# Neural-network predictions for known or invented materials

ML-r2SCAN predicts that Ba3LaH9 [P212121] has a formation energy of -0.6 eV/atom. ML-r2SCAN+rVV10 gives Ag3Bi3Te2S4 [#113] a formation energy of -0.2 eV/atom. ML-r2SCAN+rVV10 predicts that Ba6PtSe2I3 [#12] has a formation energy of -1.8 eV/atom. ML-r2SCAN gives Pd2MoSi [Pmn21] a formation energy of -0.3 eV/atom. ML-r2SCAN predicts that Ta12Ru3O35 [C2/m] has a formation energy of -2.7 eV/atom. ML-r2SCAN gives CaTi2SnO6 [#146] a formation energy of -2.9 eV/atom. ML-r2SCAN predicts that Sc5C2 [#164] has a formation energy of -0.4 eV/atom. ML-r2SCAN predicts that YGeO2(AsO4) [#11] has a formation energy of -2.3 eV/atom. ML-r2SCAN predicts that Mg4Cu2Ga3 [#12] has a formation energy of -0.1 eV/atom. ML-r2SCAN gives LaSc2O4Br [#146] a formation energy of -3.6 eV/atom. ML-r2SCAN gives Sc3B2Pd15Pt2 [#12] a formation energy of -0.6 eV/atom. ML-r2SCAN gives Ca2Al3 [Cmcm] a formation energy of -0.3 eV/atom.